Output of a DFT surrogate for real and hypothetical materials (not first-principles results)

Ba3GaS4Cl (space group Pnma) / ML-r²SCAN+rVV10 / electron effective mass: 0.76 m0
cesium rubidium thallium hydride (Cs10Rb5Tl6H21) (space group No. 164) / ML-r²SCAN+rVV10 / electron effective mass: 0.57 m0
cesium cadmium iodide (CsCdI3) (space group No. 36) / ML-r²SCAN+rVV10 / electron effective mass: 0.41 m0
SrMg2SiH2 (space group Cmcm) / ML-r2SCAN / electron effective mass: 0.35 m0